{"formula": "bismuth iron gallium oxide (Bi2FeGaO6)", "sg": "P1", "xc": "ML-r²SCAN+U, with HSE06's ε∞", "static dielectric constant κ": 36.5}
{"formula": "Cu2GaBS4", "sg": "I-4", "xc": "ML-r2SCAN", "static dielectric constant κ": 9.3}